Output of a DFT surrogate for real and hypothetical materials (not first-principles results):

[ML-r²SCAN] MgLa/AlSb(001) contact: interfacial energy = -1.30 J/m2
[ML-r²SCAN] Pt₃Te₄/Si(110) contact: interfacial energy = -0.02 J/m2
[ML-r²SCAN] AuGa₂/O-terminated diamond(001) contact: interfacial energy = -2.21 J/m2
[ML-r²SCAN] Nb2AlC on GaN(10-10): interfacial energy = 0.28 J/m2
[ML-r²SCAN] CrSi/Ga₂AsSb(001) contact: interfacial energy = 1.68 J/m2
[ML-r²SCAN] ZrB₁₂/Si(001) contact, with S segregated at the interface: interfacial energy = 1.19 J/m2
[ML-r²SCAN] LaSi₂/diamond(001) contact: interfacial energy = 3.61 J/m2
[ML-r²SCAN] La5Si3 on InGaAs2(110): interfacial energy = -1.46 J/m2
[ML-r²SCAN] WIr3 on AlN(0001): interfacial energy = 2.70 J/m2
[ML-r²SCAN] La₃Sn₇/β-Ga₂O₃(100) contact: interfacial energy = -1.84 J/m2
[ML-r²SCAN] La3Sn7 on 4H-SiC(0001): interfacial energy = 1.52 J/m2
[ML-r²SCAN] TaPd2 on Si(111), with segregated Ga: interfacial energy = -0.01 J/m2
[ML-r²SCAN] ScPt/InAs(110) contact: interfacial energy = 0.23 J/m2
[ML-r²SCAN] CoSn2 on ZnO(10-10): interfacial energy = 0.77 J/m2
[ML-r²SCAN] W2B on InAs(001): interfacial energy = 1.90 J/m2
[ML-r²SCAN] Nb₆C₅/AlGaSb₂(110) contact: interfacial energy = 1.25 J/m2
[ML-r²SCAN] Sn₄As₃/diamond(110) contact: interfacial energy = 3.95 J/m2
[ML-r²SCAN] Cr3Si on AlGaN2(10-10): interfacial energy = 2.70 J/m2
[ML-r²SCAN] YNi/InP(001) contact: interfacial energy = -1.69 J/m2
[ML-r²SCAN] La₃S₄/c-BN(001) contact: interfacial energy = 3.65 J/m2
[ML-r²SCAN] Zr/GaP(110) contact: interfacial energy = -2.02 J/m2
[ML-r²SCAN] Pd2B on InGaP2(001): interfacial energy = 0.47 J/m2
[ML-r²SCAN] Er₅Ga₃/Ge(110) contact: interfacial energy = -1.19 J/m2
[ML-r²SCAN] Mo₂C/AlN(000-1) contact: interfacial energy = 2.27 J/m2